# Surrogate-model predictions for possibly hypothetical materials

With ML-r2SCAN, we obtain for amorphous Mg43Al40Te17 oxide (remark: a learned potential made the glass) a ΔEf of -2.72 eV atom⁻¹. With ML-r2SCAN, we obtain for amorphous Y57S38Ta5 oxynitride with 12% N (remark: a learned potential made the glass) a ΔEf of -2.97 eV atom⁻¹. With ML-r2SCAN, we obtain for a-SiTaAlOxNy (Si:Ta:Al = 47:44:9, O:N = 65:35) (remark: a learned potential made the glass) a ΔEf of -2.18 eV atom⁻¹. With ML-r2SCAN, we obtain for a-SiLaOxNy (Si:La = 85:15, O:N = 84:16) (remark: a learned potential made the glass) a ΔEf of -2.68 eV atom⁻¹. Calculations on amorphous Sb31Ga18Te5S23Se23 with ML-r²SCAN+D3 (remark: a learned potential made the glass) yield a ΔEf of -0.33 eV atom⁻¹. Calculations on a-Al0.62Sc0.23Mg0.15O1.425 with ML-r2SCAN (remark: a learned potential made the glass) yield a ΔEf of -3.21 eV atom⁻¹. With ML-r²SCAN+D3, we obtain for amorphous Ge23S33Se44 (remark: a learned potential made the glass) a ΔEf of -0.14 eV atom⁻¹. Calculations on amorphous Ge48Si4Se48 with ML-r²SCAN+D3 (remark: a learned potential made the glass) yield a ΔEf of -0.12 eV atom⁻¹. Calculations on amorphous Al43Sc43Mg14 oxynitride with 35% N with ML-r2SCAN (remark: a learned potential made the glass) yield a ΔEf of -2.56 eV atom⁻¹. With ML-r2SCAN, we obtain for a-Si0.45Al0.27Mg0.21Ti0.07O1.655 (remark: a learned potential made the glass) a ΔEf of -2.99 eV atom⁻¹. Calculations on a-Ga0.1Ge0.15As0.11Te0.64 with ML-r²SCAN+D3 (remark: a learned potential made the glass) yield a ΔEf of -0.01 eV atom⁻¹. With ML-r2SCAN, we obtain for a-SiMgOxNy (Si:Mg = 71:29, O:N = 86:14) (remark: a learned potential made the glass) a ΔEf of -2.61 eV atom⁻¹.